ML-DFT (r2SCAN) predicts that an AlBa gate on a-Al₂O₃, with 2 O/nm² at the interface (remark: a learned potential made the glass; this method failed a lab check) has an EWF of 3.18 eV.
ML-r2SCAN+rVV10 gives the (01-12) surface of CaSr2(NH3)2F6 (P-3) a surface energy γ of 0.49 J/m².
ML-hybrid DFT (HSE06) predicts that LiPaO3 (R3c) has a predicted E_g of 5.12 eV.
ML-DFT (r2SCAN) gives Mo in Ni at 800 K a GB segregation free energy of -0.28 eV.